Compound & Space group & System & Theory & Activation energy for migration [eV] \\
\hline
MgCdO2 & Pmmn & Mg migration by the vacancy mechanism, charge: 2, path: the easiest & ML-HSE06 on a learned potential's paths & 1.58 \\
BiInSeS2 & Pnma & S vacancy (Va_S) diffusion, ion charge: -2, path: the easiest & ML-r²SCAN+rVV10 on a learned potential's paths & 0.81 \\
BaTh2O5 & Cmce & Ba vacancy (Va_Ba) diffusion, ion charge: 2, path: the easiest & ML-HSE06 on a learned potential's paths & 1.40 \\
Y7Fe4Sb2TeSe6 & Cmcm & Se_i migration, path: the easiest & ML-r²SCAN on a learned potential's paths & 0.91 \\
Ca3Zn2Sb4 & C2/m & Ca migration by the vacancy mechanism, path: the easiest & ML-r²SCAN+rVV10 on a learned potential's paths & 1.14 \\
La5V2O12 & C2/m & La_i migration, ion charge: 3, path: the easiest & ML-HSE06 on a learned potential's paths & 1.64 \\
Li2HgSiTeSe3 & Cm & Li vacancy (Va_Li) diffusion, ion charge: 1, path: the easiest & ML-r²SCAN on a learned potential's paths & 0.46 \\
TaO(PO4) & P2_12_12_1 & Ta vacancy (Va_Ta) diffusion, ion charge: 3, path: the easiest & ML-r²SCAN on a learned potential's paths & 2.73 \\
Bi2Re2O9 & Pbcn & O_i migration, path: the easiest & ML-r²SCAN on a learned potential's paths & 0.79 \\
Zr2Sn & I4/mcm & Zr vacancy (Va_Zr) diffusion, path: the easiest & ML-r²SCAN on a learned potential's paths & 1.37 \\
InGa7Se20 & Cm & Se vacancy (Va_Se) diffusion, ion charge: 1, path: the easiest & ML-HSE06 on a learned potential's paths & 0.87 \\
ZrSiO4 & I-4m2 & O_i migration, path: the easiest & ML-r²SCAN on a learned potential's paths & 0.96 \\